Estimated by a model fitted to DFT

ML-predicted r²SCAN+rVV10 predicts that tantalum disilicide (10-10) on top of titanium monoselenide (10-10) has a work of separation of 1.77 J/m². ML-predicted r²SCAN+rVV10 predicts that P63/mmc AuSn(10-11) on P4/mmm TiAl(110) has a work of separation of 2.54 J/m².